The (210) facet of Sc<sub>2</sub>In<sub>3</sub> (P4/m, No. 83) was studied in ML-RPBE, where its DFT (RPBE) adsorption energy for O* equals -2.32 eV. The (11-1) facet of Ba<sub>5</sub>Sr<sub>2</sub>Sc<sub>2</sub>Zn<sub>3</sub> (C2/m, No. 12) was studied in ML-RPBE, where its DFT (RPBE) adsorption energy for H* equals -0.61 eV. The (114) facet of Li<sub>3</sub>Pd<sub>2</sub>Ga (I4<sub>1</sub>/amd, No. 141) was studied in an ML model of the study of adsorption in HSE06+D4 (starting from r²SCAN's structures), where its ΔE_N* (HSE06+D4) equals 0.34 eV. The (111) surface of Ir2CuInB (P4/mmm) was studied in ML-RPBE, where its DFT (RPBE) adsorption energy for H* equals -0.51 eV. Within ML-RPBE, the (301) facet of NiSn<sub>8</sub> (I4/mmm, No. 139) is found to have a DFT (RPBE) adsorption energy for H* of 0.30 eV. Within an ML model of the study of adsorption in HSE06 (starting from r²SCAN's structures), the (11-20) facet of Nb<sub>4</sub>C<sub>2</sub>BiAs (P-6m2, No. 187) is found to have a HSE06 adsorption energy of H of -0.82 eV. Within an ML model of the study of adsorption in HSE06 (starting from r²SCAN's structures), the (100) facet of Ba<sub>2</sub>AuSn<sub>2</sub> (C2/m, No. 12) is found to have a HSE06 adsorption energy of H of -0.17 eV. The (001) surface of Ti5TaC5 (Cm) was studied in ML-RPBE, where its DFT (RPBE) adsorption energy for N* equals -2.48 eV.